{"compound": "NbP (001)/ZrCl₂ (0001) interface", "method": "ML-r²SCAN+rVV10 with HSE06 band edges", "remark": "this method failed a lab check", "electron barrier [eV]": 0.7}
{"compound": "CaCuSi2P3", "space_group": "P21/m", "method": "ML-DFT-r2SCAN", "electronic permittivity": 10}